Estimates for ideal, clean interfaces

cubic Nb$_3$Sn(100) on a tetragonal Nb$_3$Si(100) substrate by ML-predicted r2SCAN+rVV10 -> interfacial work of separation 4.76 J/m²
hexagonal NbSe$_2$(0001) on an orthorhombic BaSi$_2$O$_5$(100) substrate by ML-predicted r2SCAN+rVV10 (remark: this method failed a lab check: work of separation) -> interfacial work of separation 0.3 J/m²
rhombohedral Ba$_3$Nb$_2$O$_8$(0001) on a cubic PbS(100) substrate by ML-predicted r2SCAN+rVV10 -> interfacial work of separation 0.41 J/m²
Pm-3m Ca3BiN(100) on F-43m BAs(110) by ML-predicted r2SCAN+rVV10 -> interfacial work of separation 1.64 J/m²
tetragonal CuGaS$_2$(103) on a monoclinic Te$_2$O$_5$(001) substrate by ML-predicted r2SCAN+rVV10 -> interfacial work of separation 1.15 J/m²
Pbcn Rh2O3(100) on P6/mmm Li3N(10-10) by ML-predicted r2SCAN+rVV10 -> interfacial work of separation 3.19 J/m²
P63/mmc Ti3Al(0001) on Pm-3m YPd3(111) by ML-predicted r2SCAN+rVV10 -> interfacial work of separation 3.92 J/m²
R-3 BaSnF6(10-10) on R-3m BaTiF6(10-10) by ML-predicted r2SCAN+rVV10 -> interfacial work of separation 0.91 J/m²
cubic VH$_2$(111) on an orthorhombic SrZnO$_2$(001) substrate by ML-predicted r2SCAN+rVV10 (remark: this method failed a lab check: work of separation) -> interfacial work of separation 1.27 J/m²
hexagonal Mg(10$\bar{1}$0) on a cubic YNiBi(110) substrate by ML-predicted r2SCAN+rVV10 (remark: this method failed a lab check: work of separation) -> interfacial work of separation 1.38 J/m²
monoclinic TaSb$_2$(20$\bar{1}$) on a MAX-phase Ti$_2$AlN(10$\bar{1}$0) substrate by ML-predicted r2SCAN+rVV10 -> interfacial work of separation 1.45 J/m²
Pm-3m TiRu(110) on P21/m Ir4Si5(001) by ML-predicted r2SCAN+rVV10 -> interfacial work of separation 3.97 J/m²
rhombohedral NiS(11$\bar{2}$0) on a CaCu5-type ThIr$_5$(10$\bar{1}$0) substrate by ML-predicted r2SCAN+rVV10 -> interfacial work of separation 3.05 J/m²
Sr(111) on top of Ca-terminated CaTiO$_3$(010) (orthorhombic perovskite type) by ML-predicted r2SCAN+rVV10 (remark: this method failed a lab check: a work of adhesion's change between two substrates) -> interfacial work of separation 0.71 J/m²
RuAl(110) on top of SiO$_2$(101) (α-cristobalite structure) by ML-predicted r2SCAN+rVV10 (remark: this method failed a lab check: a work of adhesion's change between two substrates) -> interfacial work of separation 0.38 J/m²
P4/mmm CoPt(100) on P63/mmc Re(10-11) by ML-predicted r2SCAN+rVV10 -> interfacial work of separation 5.18 J/m²
tetragonal BaHI(001) on a trirutile ZnSb$_2$O$_6$(100) substrate by ML-predicted r2SCAN+rVV10 -> interfacial work of separation 0.61 J/m²
cubic SnF$_3$(100) on a cubic NaCl(100) substrate by ML-predicted r2SCAN+rVV10 -> interfacial work of separation 0.31 J/m²
cubic CoGa(110) on an orthorhombic TiSi(001) substrate by ML-predicted r2SCAN+rVV10 -> interfacial work of separation 2.79 J/m²
hcp Os(0001) on a monoclinic SrGa$_4$O$_7$(100) substrate by ML-predicted r2SCAN+rVV10 (remark: this method failed a lab check: work of separation) -> interfacial work of separation 2.76 J/m²
trigonal Si$_3$N$_4$(10$\bar{1}$0) on a fluorite-type HgF$_2$(110) substrate by ML-predicted r2SCAN+rVV10 -> interfacial work of separation 2.63 J/m²
P213 PdGa(100) on Pnma NiSi(001) by ML-predicted r2SCAN+rVV10 -> interfacial work of separation 2.81 J/m²
fcc Au(100) on a defect chalcopyrite ZnAl$_2$Te$_4$(100) substrate by ML-predicted r2SCAN+rVV10 (remark: this method failed a lab check: work of separation) -> interfacial work of separation 0.97 J/m²
P213 RhSi(110) on P63/mmc Na3Sb(0001) by ML-predicted r2SCAN+rVV10 (remark: this method failed a lab check: work of separation) -> interfacial work of separation 0.97 J/m²
P-62m TaN(10-10) on P-3m1 ZrTe2(0001) by ML-predicted r2SCAN+rVV10 -> interfacial work of separation 1.47 J/m²
orthorhombic Ti$_3$B$_4$(001) on a bcc Nb(110) substrate by ML-predicted r2SCAN+rVV10 -> interfacial work of separation 3.52 J/m²
cubic SrHg(110) on a phase III KNO$_3$(11$\bar{2}$0) substrate by ML-predicted r2SCAN+rVV10 (remark: this method failed a lab check: work of separation) -> interfacial work of separation 0.72 J/m²
tetragonal Ba$_2$Nb$_5$O$_9$(001) on a rhombohedral Bi(01$\bar{1}$2) substrate by ML-predicted r2SCAN+rVV10 -> interfacial work of separation 0.87 J/m²
cubic ZrB$_{12}$(100) on a cubic Cu$_3$Au(100) substrate by ML-predicted r2SCAN+rVV10 -> interfacial work of separation 3.78 J/m²
trigonal NiTe$_2$(0001) on a cubic Fe(110) substrate by ML-predicted r2SCAN+rVV10 -> interfacial work of separation 2.26 J/m²
orthorhombic Pt$_3$Ge$_2$(100) on a tetragonal Ti$_4$O$_5$(101) substrate by ML-predicted r2SCAN+rVV10 -> interfacial work of separation 3.91 J/m²
P63/mmc Ti2GaC(0001) on R-3m RbSmS2(0001) by ML-predicted r2SCAN+rVV10 (remark: this method failed a lab check: work of separation) -> interfacial work of separation 0.42 J/m²